Read every value below as a machine-learned estimate of what the stated method would give, not as a calculation or measurement. Some random noise has been added.

Applied to Pd(001) on Al2O3(11-20) (corundum type) with chlorine at an areal density of 5.6 nm^-2 between them (remark: this method failed a lab check: a work of adhesion's change between two substrates), estimated r²SCAN+rVV10 gives the impurity-modified work of separation as 0.4 J/m^2.
Next is the dopant-decorated vacancy B4V in α-germanium after capturing an extra hydrogen atom between lattice sites (remark: all defects neutral), where estimated DFT-HSE06 puts the incremental interstitial binding energy at 3.46 eV.
According to estimated DFT-r2SCAN, the relaxed separation work for rutile-structured RuO2(100) coated with Pd(001), with manganese at a dose of 8.4e14 cm^-2 at the boundary (remark: not checked against measurements) equals 2.3 J/m^2.
In the case of nickel on the W sublattice and an empty Se lattice site side by side in 1L-WSe2, the pair dissociation energy (energy needed to split the neutral pair into isolated neutral defects) from estimated DFT-HSE06 is 1.7 eV.
